# Approximate values from a learned model for known or invented materials

Formula & Symmetry & Theory & Conduction-band effective mass [m0] \\
\hline
CeK$_3$Sb$_2$S$_6$ & C2/m & ML-r2SCAN+rVV10 & 0.74 \\
Ba2GaSiP & P21/m & ML-r2SCAN+rVV10 & 0.48 \\
Cd$_3$Se$_2$I$_2$ & P$\bar{4}$m2 & ML-r2SCAN & 0.187 \\
GePb$_7$Br$_{16}$N$_{16}$ & C2/m & ML-HSE06 with spin-orbit coupling where it matters, over all directions & 0.94 \\
Ba$_7$MnB$_6$O$_{18}$ & R$\bar{3}$ & ML-r2SCAN+U & 23.9 \\
Tl2SeSCl2O6 & C2/c & ML-r2SCAN & 2.13 \\
Ba29MoO32 & Cmmm & ML-r2SCAN & 1.33 \\
C$_9$H$_7$SO$_2$ & P2$_1$ & ML-r2SCAN+rVV10 & 6.0 \\
TaMgF$_6$ & R$\bar{3}$ & ML-r2SCAN & 20.0 \\
Sm$_2$Ge$_2$O$_7$ & C2/m & ML-r2SCAN & 0.46 \\
Be$_8$Ca$_7$SrK$_8$Cl$_{40}$ & C2/c & ML-r2SCAN+rVV10 & 0.63 \\
AgV$_2$F$_7$ & R$\bar{3}$m & ML-r2SCAN & 18.0 \\